# Properties predicted by machine learning for materials that may not exist (not calculations)

Q: What does ML-r²SCAN+U give for triclinic Li<sub>4</sub>CuSi<sub>2</sub>O<sub>7</sub> (P-1)?
A: The bulk modulus is 81 GPa.